ML estimates for real and hypothetical materials (not simulated directly)

an ML model of a dielectric-dependent hybrid with spin–orbit coupling run on SrSnO3–LaScO3 heterointerface, (001) orientation, at the in-plane lattice constant of SrTiO3 (remark: this method failed a lab check) finished: VBO (SrSnO3 − LaScO3) = -0.84 eV
ML-r2SCAN meta-GGA run on Hf2Pa4GaSn2Sb9 (space group I4/mmm) finished: E_form = -0.51 eV atom⁻¹
ML-r²SCAN+rVV10 run on TaNb2V3O15 (space group Fmm2), (311) surface finished: E_vac − E_VBM = 7.77 eV
ML-r²SCAN+rVV10 run on ZrSc2Si3 (space group P6_422) finished: E_form = -0.83 eV atom⁻¹
ML-r²SCAN+rVV10 run on HgSbSe2I (space group P321), (0001) surface finished: E_vac − E_VBM = 5.90 eV
ML-r2SCAN meta-GGA run on YSiTe3 (space group R-3), (0001) surface finished: surface energy σ = 0.03 J/m^2
an ML model of a dielectric-dependent hybrid with spin–orbit coupling run on K0.5Ag0.5TaO3/KTa0.5Sb0.5O3 on K0.5Ag0.5TaO3(001) (remark: this method failed a lab check) finished: VBO (K0.5Ag0.5TaO3 − KTa0.5Sb0.5O3) = 0.65 eV
ML-r²SCAN+rVV10 with HSE06 band edges run on tetragonal Bi2O2Te(101) deposited on rhombohedral RbYS2(11-20) finished: VBO (Bi2O2Te − RbYS2) = 1.03 eV
ML-r²SCAN+rVV10 with HSE06 band edges run on TiO2(110) (P4_2/mnm) deposited on tetragonal MnO2(100) finished: VBO (TiO2 − MnO2) = -0.15 eV
ML-r2SCAN meta-GGA run on TbAl3 (space group Pm-3m), (211) surface finished: surface energy σ = 1.29 J/m^2
ML-r²SCANh run on Cd2GaVO6 (space group P21/c) finished: total (electronic + ionic) dielectric constant = 66
ML-r²SCAN+rVV10 run on monolayer MoSe2 on a Rh(100) electrode finished: energy per unit area to separate the interface into unrelaxed slabs = 1.55 J/m^2
ML-r2SCAN meta-GGA run on Co8ZnBe3Si4 (space group Pm-3m) finished: elastic shear modulus = 137 GPa
ML-r²SCAN+rVV10 run on Cs4Cu3Ag3Au6S8 (space group P-1) finished: bulk modulus K = 22.6 GPa
ML-HSE06 with spin–orbit coupling run on Mg0.8125Zn0.1875S–Al0.4375In0.5625P heterointerface, (110) orientation, at the in-plane lattice constant of InP (remark: this method failed a lab check) finished: VBO (Zn0.1875Mg0.8125S − In0.5625Al0.4375P) = -1.54 eV
ML-r²SCAN+rVV10 run on Y4N2Te3 (space group Pnna), (010) surface finished: surface energy σ = 0.75 J/m^2